Rough figures, taken from calculations and perturbed at random.

The ΔSBH for electrons for Si-site C at the junction of amorphous Ti0.50Si0.50 with Si (sample no. 4, layer 1, site no. 3, local environment: 2 Ti, 3 Si), according to approximate r2SCAN (VASP, relaxed, k points: 4), is 0.0 eV.
What does approximate r2SCAN (Ansatz, on VASP's structure) give for the ΔSBH for electrons of the P-on-Si substitution with 2 Ti and 4 Si neighbours in the film of the a-Ti0.50Si0.50-on-Si contact (site 2, sample 8)? about -0.02 eV.
Result for a-Ti0.50Si0.50/Si contact sample 17 with interstitial P in the film (site 3, neighbors: 4 Ti, 4 Si), approximate r2SCAN (Ansatz, on VASP's structure) level, ΔSBH for electrons: about 0.03 eV.
In approximate r2SCAN (VASP, relaxed), the ΔSBH for electrons associated with Ge-site Se at the junction of amorphous Ti0.50Ge0.50 with Ge (sample no. 1, layer 1, site no. 3, local environment: 2 Ti, 3 Ge) is about 0.0 eV.
According to approximate r2SCAN (VASP, relaxed), the ΔSBH for electrons for S in a void of the film (site 3, with 3 Ti, 1 Ge and 3 Si as neighbours) at a contact of amorphous Ti0.50(Si,Ge)0.50 on Si0.5Ge0.5, sample 10 equals about 0.0 eV.
The approximate r2SCAN (VASP, relaxed) functional places the ΔSBH for electrons for Sb for Si in plane 5 (site 8, with 4 Si as neighbours) at a contact of amorphous Ti0.50Si0.50 on Si, wide sample 1 at about -0.36 eV.
Next is As_Si at the a-Mo0.33Si0.67/Si contact (plane 5, site 1, 4 Si neighbours, sample 1), where approximate HSE06 + spin-orbit coupling puts the ΔSBH for electrons at about -0.83 eV.
With the approximate r2SCAN (VASP, relaxed, k points: 4) functional, the ΔSBH for electrons for As for Si in plane 1 (site 2, with 2 Ti and 2 Si as neighbours) at a contact of amorphous Ti0.50Si0.50 on Si, sample 10 works out to 0.1 eV.
Property: ΔSBH for electrons; system: Ge-site Al at the junction of amorphous Ni0.50Ge0.50 with Ge (sample no. 3, layer 1, site no. 4, local environment: 2 Ni, 2 Ge); approximate HSE06 + spin-orbit coupling value: 0.3 eV.
When the boron dopant replacing germanium at site 3 of atomic plane 3 (coordinated by 2 Ge and 2 Si) at the interface between Si0.5Ge0.5 and amorphous Ti0.50(Si,Ge)0.50, sample 3 is treated with approximate r2SCAN (VASP, relaxed), the ΔSBH for electrons is about 0.4 eV.
In this work, the ΔSBH for electrons for Si-site B at the junction of amorphous Co0.50Si0.50 with Si (sample no. 4, layer 1, site no. 3, local environment: 3 Co, 2 Si) at the approximate r2SCAN (Ansatz, on VASP's structure, k points: 4) level is about 0.18 eV.
In the case of Se for Si in plane 3 (site 4, with 4 Si as neighbours) at a contact of amorphous Ti0.50Si0.50 on Si, sample 14, the ΔSBH for electrons from approximate HSE06 + spin-orbit coupling is about -0.43 eV.
Approximate r2SCAN (Ansatz, unrelaxed) | the sulfur dopant replacing silicon at site 1 of plane 1, next to 3 Ti, 2 Ge and 1 Si atoms, at the interface between Si0.5Ge0.5 and amorphous Ti0.50(Si,Ge)0.50 (sample 2) | ΔSBH for electrons | 0.0 eV
In this work, the ΔSBH for electrons for P for Si in plane 1 (site 1, with 4 Si as neighbours) at a contact of amorphous Pt0.50Si0.50 on Si, sample 1 at the approximate HSE06 + spin-orbit coupling level is about -0.5 eV.
Question: For Al_Si at the a-Ti0.33Si0.67/Si contact (plane 2, site 2, 4 Si neighbours, sample 4), what is the ΔSBH for electrons in approximate r2SCAN (VASP, relaxed)? Answer: 0.3 eV.
The approximate HSE06 + spin-orbit coupling number for the ΔSBH for electrons of substitutional P on Si site 2 (2 Ge and 2 Si neighbors) in layer 2 of the a-Ti0.50(Si,Ge)0.50/Si0.5Ge0.5 interface (sample 12) is about -0.54 eV.
